Estimated by a model fitted to DFT

* Pbcn W2C(101) covered by Pm-3m HoHg(100): ML-r2SCAN+rVV10 work of separation 3.95 J/m²
* Fd-3m Ge(100) covered by I-42d AgInTe2(001): ML-r2SCAN+rVV10 work of separation 1.14 J/m²
* P42/nmc HfO2(100) covered by Pm-3m CuAu3(100): ML-r2SCAN+rVV10 (remark: this method failed a lab check: work of separation) work of separation 1.11 J/m²
* Fe(110) on BaF2(110) (fluorite structure): ML-r2SCAN+rVV10 (remark: this method failed a lab check: a work of adhesion's change between two substrates) work of separation 0.51 J/m²
* P6222 NbSi2(10-11) on Fm-3m Co(100): ML-r2SCAN+rVV10 work of separation 4.84 J/m²
* Pnma Ir3Si4(100) covered by C2/m Ni3Sn4(20-1): ML-r2SCAN+rVV10 work of separation 2.52 J/m²
* Fm-3m RbBr(110) covered by I-43d Cu15Si4(110): ML-r2SCAN+rVV10 (remark: this method failed a lab check: work of separation) work of separation 0.62 J/m²
* film of Sc(0001) on TiO2(101) (rutile structure): ML-r2SCAN+rVV10 (remark: this method failed a lab check: a work of adhesion's change between two substrates) work of separation 3.55 J/m²
* I4/mmm Pt2Si(101) covered by I4/mcm Ni2B(101): ML-r2SCAN+rVV10 work of separation 3.18 J/m²
* R-3m RbTbS2(10-14) covered by Fm-3m Li3Sb(111): ML-r2SCAN+rVV10 work of separation 0.75 J/m²
* Im-3m Na(110) covered by Pm-3n V3Sb(111): ML-r2SCAN+rVV10 work of separation 1.16 J/m²
* P63/mmc Zr(10-10) covered by P63/mmc Nb2AlC(0001): ML-r2SCAN+rVV10 work of separation 4.19 J/m²
* Pnma YF3(101) covered by C2/c YNbO4(010): ML-r2SCAN+rVV10 work of separation 0.76 J/m²
* Pnma PdGe(011) on I41/amd YSi2(001): ML-r2SCAN+rVV10 work of separation 1.77 J/m²
* Fd-3m HfMo2(110) on F-43m CdTe(110): ML-r2SCAN+rVV10 (remark: this method failed a lab check: work of separation) work of separation 2.19 J/m²
* P4/mmm Ba2Nb5O9(001) covered by P6/mmm TaB2(0001): ML-r2SCAN+rVV10 work of separation 2.08 J/m²